ML-r2SCAN+rVV10 gives orthorhombic AlCsRb2P2 [Ibam] an estimated lowest direct bandgap of 1.33 eV.
ML-HSE predicts that tetragonal ScAgCaF6 [P42nm] has an estimated lowest direct bandgap of 5.27 eV.
ML-HSE predicts that rhombohedral strontium hexafluoroplumbate (SrPbF6) [R-3m] has an estimated lowest direct bandgap of 5.12 eV.
ML-HSE gives trigonal Bi4SrTe7 [P-3m1] an estimated lowest direct bandgap of 1.00 eV.
ML-HSE gives orthorhombic SnAs2O4 [Ama2] an estimated lowest direct bandgap of 3.83 eV.
ML-HSE predicts that Na2ScCrO4 [P-62c] has an estimated lowest direct bandgap of 4.77 eV.
ML-r2SCAN+U+rVV10 gives triclinic Te2H14F2Fe2N2O10S2 [P-1] an estimated lowest direct bandgap of 3.24 eV.
ML-GW (G0W0 from r2SCAN) predicts that cubic SnNiScLi [F-43m] has an estimated lowest direct bandgap of 1.36 eV.
ML-HSE gives orthorhombic MgSrBaP2 [Cmc21] an estimated lowest direct bandgap of 1.77 eV.
ML-r²SCAN gives tetragonal BeSrO2 [P4/mmm] an estimated lowest direct bandgap of 3.51 eV.
ML-HSE gives rhombohedral PrTlNa2Cl6 [R3] (remark: 4f levels left out) an estimated lowest direct bandgap of 5.41 eV.
ML-HSE gives tetragonal ZrO4 [I41/amd] an estimated lowest direct bandgap of 3.96 eV.
ML-r2SCAN+rVV10 predicts that monoclinic Bi3AsS6 [P21/m] has an estimated lowest direct bandgap of 1.01 eV.
ML-r²SCAN predicts that monoclinic SnBi2CaS6 [C2/m] has an estimated lowest direct bandgap of 1.50 eV.
ML-r²SCAN gives monoclinic IrTl2F7 [C2/c] an estimated lowest direct bandgap of 0.71 eV.
ML-HSE gives orthorhombic CeBa2F8 [Imm2] an estimated lowest direct bandgap of 4.22 eV.
ML-HSE predicts that rhombohedral calcium peroxide (CaO2) [R-3m] has an estimated lowest direct bandgap of 5.13 eV.
ML-GGA-PBEsol gives triclinic Ga6Ta2LiKO15 [P-1] an estimated lowest direct bandgap of 3.40 eV.
ML-r²SCAN gives triclinic KNdSe2O8 [P-1] (remark: 4f levels left out) an estimated lowest direct bandgap of 4.69 eV.
ML-r2SCAN+rVV10 predicts that ZnYNaTe3 [P21/m] has an estimated lowest direct bandgap of 1.38 eV.
ML-r2SCAN+U gives cubic CrPbF6 [Fm-3m] an estimated lowest direct bandgap of 0.64 eV.
ML-r2SCAN+rVV10 gives orthorhombic O5H5Br2N3 [Pbcn] an estimated lowest direct bandgap of 3.49 eV.
ML-HSE predicts that monoclinic MnC2O4 [P21/c] has an estimated lowest direct bandgap of 4.48 eV.
ML-r2SCAN+rVV10 predicts that LiInBr6 [C2/m] has an estimated lowest direct bandgap of 1.99 eV.